an ML model of a dielectric-dependent hybrid + SOC gives the β-Ga₂O₃–β-Al₀.₅In₀.₅GaO₃ heterointerface, pseudomorphic on β-Al₀.₂₅Ga₁.₇₅O₃(001) (remark: this method failed a lab check) a hole barrier from the first layer into the second of -0.3 eV.
an ML model of a dielectric-dependent hybrid + SOC gives the β-Al₁.₂₅In₀.₅Ga₀.₂₅O₃–β-Al₀.₅In₀.₂₅Ga₁.₂₅O₃ heterointerface, pseudomorphic on β-Ga₂O₃(001) (remark: this method failed a lab check) a hole barrier from the first layer into the second of -0.2 eV.
an ML model of a dielectric-dependent hybrid + SOC gives the LaAl₀.₂₅In₀.₇₅O₃–Sr₀.₅Pb₀.₅Zr₀.₅Hf₀.₅O₃ heterointerface, pseudomorphic on YGa₀.₂₅Lu₀.₇₅O₃(001) (remark: this method failed a lab check) a hole barrier from the first layer into the second of -0.5 eV.
an ML model of a dielectric-dependent hybrid + SOC gives BaHf0.75Ti0.25O3/BiScO3 on LaSc0.25In0.75O3(001) (remark: this method failed a lab check) a hole barrier from the first layer into the second of -0.8 eV.
an ML model of a dielectric-dependent hybrid + SOC gives the lead titanate–Ba₀.₅Sr₀.₅HfO₃ heterointerface, pseudomorphic on PbSnO₃(001) (remark: this method failed a lab check) a hole barrier from the first layer into the second of 1.5 eV.
an ML model of a dielectric-dependent hybrid + SOC gives the LaAl₀.₅Y₀.₅O₃–SrSn₀.₇₅Ti₀.₂₅O₃ heterointerface, pseudomorphic on PbZr₀.₂₅Ti₀.₇₅O₃(001) (remark: this method failed a lab check) a hole barrier from the first layer into the second of 0.4 eV.
an ML model of a dielectric-dependent hybrid + SOC gives β-Al0.75In0.5Ga0.75O3/β-Ga2O3 on β-AlIn0.5Ga0.5O3(010) (remark: this method failed a lab check) a hole barrier from the first layer into the second of 0.0 eV.
an ML model of a dielectric-dependent hybrid + SOC predicts that the strontium stannate–BiGa₀.₅Lu₀.₅O₃ heterointerface, pseudomorphic on Ba₀.₅Sr₀.₅Zr₀.₇₅Sn₀.₂₅O₃(001) (remark: this method failed a lab check) has a hole barrier from the first layer into the second of -1.3 eV.